Estimated by a model fitted to DFT

The Ga-on-In substitution next to N substituting for P in zinc-blende InP was studied in estimated HSE06, where its binding energy evaluated at the conduction band's bottom equals -0.11 eV.
Ni on Al's site next to Y on Al's site in 2H-AlN was studied in surrogate HSE06, where its complex binding energy for total charge 0 equals 0.16 eV.
K on Mg's site next to a vacancy of Mg in rock-salt MgO was studied in estimated HSE06, where its binding energy evaluated at the conduction band's bottom equals -0.21 eV.
The Ge_Ga-Ta_Zn pair in InGaZnO4 (P2/m) (an ordered alloy) was studied in ML-predicted HSE06, where its stabilization energy of the pair in Ge_Ga(+1) + Ta_Zn(+1) → Ge_Ga–Ta_Zn(+2) equals -0.27 eV.
Within ML-HSE06, Zn in place of one Ge atom next to Zn substituting for Ge in α-Ge is found to have a binding energy (Fermi level at mid-gap) of -1.01 eV.
Within surrogate HSE06, beryllium in place of one gallium atom paired with lanthanum replacing a gallium atom in β-Ga2O3 is found to have a charge-conserving binding energy for Be_Ga(0) + La_Ga(0) → Be_Ga–La_Ga(0) of 0.61 eV.
The first-neighbour pair formed by substitutional Ag on the Si site and O at an interstitial site in diamond cubic Si was studied in ML-predicted HSE06, where its binding energy of the neutral pair equals 0.5 eV.
Within ML-predicted HSE06, a nearest-neighbor pair of Si substituting for Y and a Se atom occupying an O site in bixbyite Y2O3 is found to have a binding energy of the complex formed via Se_O(0) + Si_Y(+1) → Se_O–Si_Y(+1) of 1.34 eV.
Within ML-predicted HSE06, the Ga_Si substitutional defect directly beside Ti substituting for Si in beta-Si3N4 (P63/m) is found to have a binding energy at E_F = the conduction band's bottom of -1.03 eV.
Substitutional Se on the O site as a nearest neighbour of a single Nb atom replacing Al in θ-Al2O3 was studied in ML-predicted HSE06, where its binding energy for Nb_Al(-1) + Se_O(0) → Nb_Al–Se_O(-1) equals 0.71 eV.
Within estimated HSE06, a single Si atom replacing B with the Sn_B substitutional defect as its nearest neighbour in h-BN (P63/mmc) is found to have a binding energy associated with Si_B(0) + Sn_B(-1) → Si_B–Sn_B(-1) of 0.79 eV.
Within ML-predicted HSE06, the In monovacancy in the first coordination shell of the Cu interstitial in cubic In2O3 is found to have a pair binding energy for a Fermi level at the conduction band's bottom of 3.04 eV.
Within surrogate HSE06, Al at a site normally held by Mo directly beside an interstitial Li atom in bulk 2H-MoS2 is found to have a binding energy in the neutral charge state of 2.01 eV.
Oxygen replacing an arsenic atom paired with scandium in place of one gallium atom in zinc-blende GaAs was studied in ML-HSE06, where its energy lowering upon pairing, O_As(-1) + Sc_Ga(0) → O_As–Sc_Ga(-1) equals 0.92 eV.
The first-neighbour pair formed by substitutional Nb on the Hf site and the Li_i defect in monoclinic HfO2 was studied in estimated HSE06, where its stabilization energy of the pair in Nb_Hf(+1) + Li_i(+1) → Nb_Hf–Li_i(+2) equals -0.09 eV.
Within ML-estimated HSE06, a single B atom replacing Si in the first coordination shell of the Ni_i defect in zinc-blende SiGe (F-43m) (an ordered alloy) is found to have a binding energy at E_F = mid-gap of 0.19 eV.
Within estimated HSE06, a vacant As site beside an Y atom occupying a Ga site in In0.5Ga0.5As, with In and Ga in alternate (001) planes (the real alloy is mostly random) is found to have a fixed-charge binding energy for Y_Ga(0) + v_As(+1) → Y_Ga–v_As(+1) of 0.48 eV.
Within ML-predicted HSE06, the Ag_Sr-Si_Sr pair in tetragonal SrTiO3 is found to have an energy lowering upon pairing, Ag_Sr(+1) + Si_Sr(+2) → Ag_Sr–Si_Sr(+3) of 0.34 eV.
One Zr atom in place of a host Ga atom with Te on the N sublattice as its nearest neighbour in wurtzite GaN was studied in estimated HSE06, where its binding energy (positive if they attract) (Te_N(+1) + Zr_Ga(+1) → Te_N–Zr_Ga(+2)) equals -0.52 eV.
A complex of P on the Si sublattice and Se on the O sublattice at nearest-neighbour separation in hafnon, HfSiO4 was studied in surrogate HSE06, where its charge-conserving binding energy for P_Si(-5) + Se_O(0) → P_Si–Se_O(-5) equals 1.39 eV.
The first-neighbour pair formed by Re at a site normally held by Ga and the Re_Ga substitutional defect in zinc-blende GaP was studied in surrogate HSE06, where its binding energy with the Fermi level at the conduction band's bottom equals 0.17 eV.
The nearest-neighbour pair of F at an interstitial site and Na substituting for Cu in Cu2O (Pn-3m) was studied in ML-estimated HSE06, where its binding energy (positive if they attract) (Na_Cu(0) + F_i(0) → Na_Cu–F_i(0)) equals 0.65 eV.
The Hf_Zn substitutional defect immediately neighbouring Hf substituting for Zn in wurtzite ZnO was studied in estimated HSE06, where its binding energy of the +4 complex equals -1.64 eV.
Within surrogate HSE06, a silver atom occupying a zirconium site paired with a lanthanum atom occupying a zirconium site in Hf0.5Zr0.5O2 in hafnia's polar orthorhombic form, with Hf and Zr in alternate (001) planes is found to have a binding energy of the complex formed via Ag_Zr(0) + La_Zr(-1) → Ag_Zr–La_Zr(-1) of 0.73 eV.
The nearest-neighbour pair of a single Cl interstitial and the Mo_Ca substitutional defect in CaF2 (Fm-3m) was studied in ML-predicted HSE06, where its binding energy of the +1 complex equals 1.76 eV.
Within ML-estimated HSE06, a nearest-neighbor pair of a sodium atom at an interstitial site and antimony in place of one carbon atom in cubic diamond (C) is found to have a stabilization energy of the pair in Sb_C(+1) + Na_i(+1) → Sb_C–Na_i(+2) of -1.12 eV.
Within surrogate HSE06, the C_Ti-Li_Ti complex in rutile TiO2 is found to have an energy gain upon C_Ti(-2) + Li_Ti(-3) → C_Ti–Li_Ti(-5) of 0.02 eV.
Ca substituting for Sn and one C atom in place of a host Sn atom side by side in rutile SnO2 was studied in ML-estimated HSE06, where its binding energy evaluated at mid-gap equals 1.17 eV.
A single Zn atom replacing Sn adjacent to interstitial Be in litharge-type SnO was studied in ML-estimated HSE06, where its complex binding energy with E_F at the valence band's top equals 0.78 eV.
Within ML-predicted HSE06, Ta on Be's site next to interstitial N in wurtzite BeO is found to have a binding energy associated with Ta_Be(-1) + N_i(-1) → Ta_Be–N_i(-2) of 3.48 eV.
Within surrogate HSE06, a complex of magnesium on the lanthanum site and titanium substituting for lanthanum in A-La2O3 is found to have a binding energy (positive if they attract) (between neutral defects) of 3.4 eV.
An In_Si substitution paired with a F interstitial in 4H-SiC was studied in ML-estimated HSE06, where its binding energy at E_F = the valence band's top equals 0.44 eV.